Task: estimate the ML-r²SCAN result for SrMn3Ge2 (P63/mmc).
Answer: shear sound velocity 2.6 km s⁻¹

Q: What does ML-r²SCAN give for Nd3O2Se (R-3m)?
A: The atomic volume is 20 Å³/atom.

Q: What does ML-r2SCAN+rVV10 give for WC(10-10) grown on CoPt(100)?
A: The shortest nearest-neighbour distance across the interface is 2.0 Å.

Task: estimate the ML-r2SCAN+rVV10 result for C16H26Co2O4P2 (P-1).
Answer: stiffness coefficient c12 6 GPa

Task: estimate the ML-r²SCAN result for Sc6HoTe2S3 (C2/m).
Answer: energy width ΔE of the hyperbolic window 0.00 eV

Task: estimate the ML-r²SCAN result for Mg5AlFeCu6Pt (Pmc21).
Answer: interband part of Im ε(ω) at a photon energy of 1.5 eV 26

Task: estimate the ML-r2SCAN+rVV10 result for amorphous Y8Ge92 (remark: a learned potential made the glass).
Answer: average coordination number 5

Task: estimate the ML-r²SCAN result for RhHfCuGe (P6mm).
Answer: absorption cross section per unit volume of a small sphere in water from 400 to 700 nm 10 μm²/μm³

Task: estimate the ML-r2SCAN+rVV10 with HSE06 band edges result for the LaRhO3(001)/InBr(010) interface.
Answer: conduction-band offset (LaRhO3 minus InBr) 0.0 eV

Task: estimate the ML-r²SCAN result for LiHoW2O8 (P-421m) (at 300 K).
Answer: c-axis phonon thermal conductivity kph 1.3 W/(m K)

Q: What does ML-r²SCAN give for Ca4Y2MgScAu3 (C222)?
A: The cohesive energy of the solid is 3.5 eV/atom.

Task: estimate the ML-r²SCAN result for CoNi3Pt3 (P63/m).
Answer: spin polarisation P(EF) -68 %

Q: What does ML-r²SCAN give for YMgPd5N2 (P4/mmm)?
A: The transverse contraction ratio is 0.35.

Q: What does ML-r²SCAN give for zircon-type lutetium orthoarsenate (at 300 K)?
A: The lattice thermal conductivity is 10 W/(m K).

Task: estimate the ML-r²SCAN result for C13H17FN4O (P-1).
Answer: r2SCAN band gap without spin-orbit coupling 3.5 eV

Q: What does ML-r²SCAN give for Co2RuAu9 (P4/mmm)?
A: The D(EF) is 0.43 per eV per atom.